Wherever a method is named below, the value is a machine-learned estimate of what it would give, not a calculation or measurement. Some random noise has been added.

The surrogate HSE06 functional places the capture energy (drop in energy on adding one neutral interstitial to the neutral cluster) for the Ni interstitial trapped by a vacancy decorated with two Bi on adjacent substitutional sites in Si (elemental silicon) at 2.0 eV.
For interstitial O placed at the Pd-on-Si(110) interface (remark: an idealized interface), the segregation energy (negative when the best interface site is more stable than a site inside the semiconductor) at the surrogate r2SCAN level of theory is -0.1 eV.
In the case of the Sb_Mg–Sr_Mg center in magnesium oxide, the binding energy (positive if they attract) (between neutral defects) from surrogate HSE06 is 1.1 eV.
The surrogate r²SCAN+rVV10 data give the relaxed separation energy per unit area for Pd(111) deposited over 4.3 atoms of Si per square nanometre on delafossite-type PtCoO₂(112̄0) (remark: this method has passed no lab check, and failed one on pairs that react) as 3.1 J/m^2.
The value we adopt for the surrogate HSE06 binding energy (positive if they attract) (between neutral defects) of O on Te's site next to Si on Te's site in ZnTe (F-43m) is -0.11 eV.
Within surrogate HSE06, the association energy (positive = bound) for neutral defects for the silver–ruthenium complex (Ag_Si–Ru_i) in zinc-blende Si0.5Ge0.5 (F-43m, ordered arrangement of the alloy atoms) comes to 1.58 eV.
In the case of the Zr₅Ge₃ (Mn5Si3 type)/Si(110) interface with one Ga atom in place of a host Si atom (remark: an idealized interface), the bulk-to-interface segregation energy from surrogate r2SCAN is about -0.8 eV.
The binding energy (positive if they attract) (between neutral defects) that surrogate HSE06 assigns to Re on Ga's site next to interstitial Mo in zinc-blende GaAs (F-43m) is 1.7 eV.
Next is a vanadium interstitial defect next to Ga-site Pd in 3C-GaP, where surrogate HSE06 puts the binding energy (positive if they attract) (between neutral defects) at 1.9 eV.
The table lists the surrogate HSE06 binding energy Eb (neutral defects, > 0 is attractive) for a Fe–Cl defect pair (Fe_Si–Cl_i) in 3C-SiC (F-43m, cubic) as 2.6 eV.
The association energy (neutral defects, > 0 is attractive) that surrogate HSE06 assigns to Cr on Si's site next to interstitial Al in zinc-blende SiGe (F-43m, an ordered alloy) is about 2.66 eV.
The entry for the Bi-on-Ge substitution at the interface that Ge(001) forms with NbN (rock salt) (remark: an idealized interface) records the surrogate r2SCAN segregation energy (final minus initial energy as the dopant leaves the semiconductor interior for the best interface site) as -1.58 eV.
Surrogate HSE06 puts the interstitial-to-cluster binding energy for a vacancy whose nearest neighbours include four S in Si (silicon) with an extra vanadium atom between lattice sites attached (remark: all defects neutral) at -0.1 eV.
In surrogate r2SCAN, the dopant segregation energy associated with substitutional In at the SiGe(001) face beneath a layer of Pt₃Si (cementite type) (remark: an idealized interface) is -1.4 eV.
Within surrogate HSE06, the binding energy Eb for neutral pair from neutral constituents (positive means attraction) for N on C's site next to Pt on C's site in C (Fd-3m) comes to 4.5 eV.
The value we adopt for the surrogate r2SCAN work of separation (relaxed, with the impurity staying on whichever surface gives the lower energy) of the Sn(100)/Al₂O₃(100) (β-gallia type) interface with H impurities at 1.2e15 cm⁻² (remark: not checked against measurements) is 0.1 J/m^2.
With the surrogate r2SCAN functional, the segregation energy (dopant energy at the best interface site minus that inside the semiconductor) for substitutional Sn on the Si site at the interface between RhSi and SiGe(110) (remark: an idealized interface) works out to -0.6 eV.
